# Output of a DFT surrogate for possibly hypothetical materials (not first-principles results)

At the ML-DFT (r2SCAN) level, a film of NbGa3 on In2AsP(110) shows an interface energy of 1.10 J/m².
At the ML-DFT (r2SCAN) level, a film of ZrIr3 on InGaP2(110) shows an interface energy of 0.26 J/m².
At the ML-DFT (r2SCAN) level, a film of LaPt5 on BeTe(001) shows an interface energy of 0.28 J/m².
At the ML-DFT (r2SCAN) level, TaGe2 on BP(110) shows an interface energy of 1.89 J/m².
At the ML-DFT (r2SCAN) level, a film of Ta2C on Ge(001) shows an interface energy of 1.40 J/m².
According to ML-DFT (r2SCAN), a film of Yb on 4H-SiC(0001) has an interface energy of 1.08 J/m².
According to ML-DFT (r2SCAN), a film of Nb2Se3 on Ge(001) has an interface energy of 0.90 J/m².
At the ML-DFT (r2SCAN) level, a film of NiSi on AlSb(001) shows an interface energy of 1.12 J/m².
According to ML-DFT (r2SCAN), Mo3Ga on InAlP2(110) has an interface energy of 1.30 J/m².
At the ML-DFT (r2SCAN) level, YZn on SiGe(001) shows an interface energy of -0.72 J/m².
At the ML-DFT (r2SCAN) level, a film of Ca5Sb3 on ZnTe(001) shows an interface energy of -0.90 J/m².
According to ML-DFT (r2SCAN), a film of Ta3Sn on CdSe(000-1) has an interface energy of 0.50 J/m².